Learned estimates of DFT results for materials that may not exist

Q: What does ML-DFT-r2SCAN give for BeZr5Au6 in Cmmm?
A: The ratio of absorption cross-section to particle volume for a small sphere suspended in water at wavelengths of 400 to 700 nm is 21.9 μm²/μm³.